Product: LiGe₂Ru
ML-estimated volume resistivity: 180 microhm-centimetres
The material of interest, Co21.86Sn1.14B6, has an ML-estimated specific resistance of 23 microhm-centimetres.